Estimates for ideal, clean interfaces

Calculations on cubic ZrO$_{2}$ (110) covered by ScPtSb (110) with ML-predicted r2SCAN+rVV10 yield a W$_{sep}$ of 1.6 J m-2.

With ML-predicted r2SCAN+rVV10, we obtain for RuSi (100) covered by Ba$_{2}$ZrO$_{4}$ (001) a W$_{sep}$ of 1.1 J m-2.